Surrogate-model predictions

Rh(100) on LiBr(100)
functional: estimated r2SCAN+rVV10
remark: this method failed a lab check: work of separation
work of interfacial separation: 0.83 J m⁻²